ML estimates for possibly hypothetical materials (not simulated directly)

Compound, Space group, System, Theory, Energy cost of swapping two nearby atoms [eV]
(C4H4N2)(C2I2F4), P-1, "fluorine–hydrogen anti-site defect pair, charge: 0", ML-r2SCAN+rVV10, 1.1
PbS5, P21/m, "Pb and S on each other's sites, charge: 0", ML-r2SCAN+rVV10, 1.8
Ta3Al5 intermetallic, Cmmm, "tantalum–aluminum anti-site defect pair, charge: 0", ML-DFT-r2SCAN, 1.3
C3Sb4O12, I-43d, "carbon–antimony anti-site defect pair, charge: 0", ML-DFT-r2SCAN, 3.7
Co21In2Pt6 intermetallic, Fm-3m, "cobalt–indium anti-site defect pair, charge: 0", ML-DFT-r2SCAN, 0.0
strontium yttrium copper sulfide SrYCuS3, Pnma, "yttrium–strontium anti-site defect pair, charge: 0", ML-r2SCAN+rVV10, 1.4
PrPdSn intermetallic, P-1, "palladium–tin anti-site defect pair, charge: 0", ML-DFT-r2SCAN, 1.3
lithium tin zinc sulfide Li2SnZnS4, Pmn21, "lithium–tin anti-site defect pair, charge: 0", ML-DFT-r2SCAN, 2.0